Surrogate-model predictions

Calculations on Te_O–V_O pair, q = 0 in α-quartz SiO2 with ML-r2SCAN yield a migration enthalpy of 4.86 eV.
With ML-predicted HSE06, we obtain for the nearest-neighbour pair of Mo substituting for Sc and Ta substituting for Sc in bixbyite Sc2O3 (remark: shallow levels aren't counted) an energy of the +4/+3 transition above the valence band top of 2.08 eV.
With estimated HSE06, we obtain for a complex of Ba at a site normally held by Zr and one F atom in place of a host O atom at nearest-neighbour separation in monoclinic ZrO2 (remark: shallow levels aren't counted) a ε(+1/-1) above the valence band maximum of 1.44 eV.
Calculations on C on N's site next to C on N's site in β-Si3N4 (P63/m) with estimated HSE06 (remark: shallow levels aren't counted) yield a +2/+1 level, VBM-referenced of 0.85 eV.
With ML-HSE06, we obtain for the Fe_Zn-V_S complex in zinc-blende ZnS a charge-conserving binding energy for Fe_Zn(0) + v_S(0) → Fe_Zn–v_S(0) of 0.58 eV.
With surrogate HSE06, we obtain for Na on Ga's site next to Re on In's site in In0.5Ga0.5As, with In and Ga in alternate (001) planes (the real alloy is mostly random) a pair binding energy at total charge 0 of 1.14 eV.
With surrogate HSE06, we obtain for the Fe-on-Hf substitution in the first coordination shell of Cu at an interstitial site in monoclinic HfO2 (P21/c) (remark: shallow levels aren't counted) a -1/-3 level, VBM-referenced of 5.38 eV.
Calculations on one B atom in place of a host Al atom and Mg occupying one Al site side by side in α-Al2O3 with ML-estimated HSE06 (remark: shallow levels aren't counted) yield a transition level above valence band (-1/-3) of 7.73 eV.
With ML-estimated HSE06, we obtain for a complex of Mg in place of one La atom and a N_O substitution in hexagonal La2O3 (P-3m1) an energy released by the reaction Mg_La(+1) + N_O(+5) → Mg_La–N_O(+6) of 2.3 eV.
Calculations on a nearest-neighbor pair of an extra, interstitial beryllium atom and a niobium atom occupying a germanium site in alpha-Ge with estimated HSE06 yield a binding energy for E_F pinned at the conduction band's bottom of 0.79 eV.
With estimated HSE06, we obtain for a B_Ge substitution next to Sc at a Si site in SiGe, ordered as zinc blende (the real alloy is random) a complex binding energy for total charge -2 of -0.04 eV.
With surrogate HSE06, we obtain for Pd on Si's site next to interstitial F in c-Si (remark: shallow levels aren't counted) a thermodynamic charge transition level (0/-1) from the valence band of 0.87 eV.